Calculated results with some random noise added

ferroelectric orthorhombic HfO2, interstitial O atom in the first coordination shell of Zr substituting for Hf; approximate HSE06; binding energy (positive if they attract) (Zr_Hf(0) + O_i(-2) → Zr_Hf–O_i(-2)) 0.55 eV
Hf0.5Zr0.5O2 in hafnia's polar orthorhombic form, with Hf and Zr in alternate (001) planes, Y on the Zr site beside F in place of one O atom; approximate HSE06; binding energy of the 0 complex 0.64 eV